Surrogate-model predictions

Crystal  Theory  Remark  Result
Nb(111) on a body-centered cubic W(111) substrate  estimated r²SCAN+rVV10  -  work of separation per unit area 7.49 J/m²
Fd-3m TiW(100) [bcc (100)] on Pm-3m MgAu(100)  estimated r²SCAN+rVV10  -  work of separation per unit area 4 J/m²
TbTe(100) on a LaSeF(10-12) substrate  estimated r²SCAN+rVV10  this method failed a lab check: work of separation  work of separation per unit area 0.91 J/m²
YSe(100) on a Co2Si(100) substrate  estimated r²SCAN+rVV10  -  work of separation per unit area 2.78 J/m²
ZrTe2(0001) on a BeS(110) substrate  estimated r²SCAN+rVV10  this method failed a lab check: work of separation  work of separation per unit area 0.25 J/m²
Cd(0001) on K-ended KMgF3(001) (cubic perovskite structure)  estimated r²SCAN+rVV10  this method failed a lab check: a work of adhesion's change between two substrates  interface separation energy 0.25 J/m²
Ag(111) on YTaO4(−111) (M′-fergusonite structure)  estimated r²SCAN+rVV10  this method failed a lab check: a work of adhesion's change between two substrates  interface separation energy 0.6 J/m²
TiB(001) on a HgPo(100) substrate  estimated r²SCAN+rVV10  -  work of separation per unit area 2.76 J/m²
Ta3B2(110) on a ZnSnO3(11-20) substrate  estimated r²SCAN+rVV10  this method failed a lab check: work of separation  work of separation per unit area 4.17 J/m²
ScRh3(100) on a Sr2Nb2O7(010) substrate  estimated r²SCAN+rVV10  this method failed a lab check: work of separation  work of separation per unit area 1.51 J/m²
cubic TaN(100) on a hexagonal CdS(11-20) substrate  estimated r²SCAN+rVV10  this method failed a lab check: work of separation  work of separation per unit area 1.09 J/m²
BaMoO4(101) on a CaCl2(010) substrate  estimated r²SCAN+rVV10  -  work of separation per unit area 0.28 J/m²
C2/c Ta6S(001) on P6/mmm BaAg5(11-21)  estimated r²SCAN+rVV10  -  work of separation per unit area 2.62 J/m²
Ba2CaWO6(110) on a GaSb(100) substrate  estimated r²SCAN+rVV10  -  work of separation per unit area 1.36 J/m²
NbGe2(0001) on a MgS(100) substrate  estimated r²SCAN+rVV10  this method failed a lab check: work of separation  work of separation per unit area 0.74 J/m²
TiSe2(0001) on a WB2(10-12) substrate  estimated r²SCAN+rVV10  -  work of separation per unit area 1.1 J/m²
Ir(111)/Y-terminated YB2(11−21) interface  estimated r²SCAN+rVV10  this method has passed no lab check, and failed one on pairs that react  interface separation energy 3.48 J/m²
Cmc21 Sr2Nb2O7(010) on Fddd Sc2Te3(001)  estimated r²SCAN+rVV10  -  work of separation per unit area 0.7 J/m²
SiGe(110) on a CuGaS2(101) substrate  estimated r²SCAN+rVV10  -  work of separation per unit area 1.27 J/m²
Ta(100) on an Al(111) substrate  estimated r²SCAN+rVV10  -  work of separation per unit area 3.87 J/m²
CuAl(001) on a KBiS2(10-14) substrate  estimated r²SCAN+rVV10  this method failed a lab check: work of separation  work of separation per unit area 1.15 J/m²
SrCaSn(100) on a LiTa3O8(110) substrate  estimated r²SCAN+rVV10  -  work of separation per unit area 1.2 J/m²
RuAl(110) on a LaSeF(0001) substrate  estimated r²SCAN+rVV10  this method failed a lab check: work of separation  work of separation per unit area 1.02 J/m²
PdCu3(100) on a SrHfO3(010) substrate  estimated r²SCAN+rVV10  this method failed a lab check: work of separation  work of separation per unit area 1.46 J/m²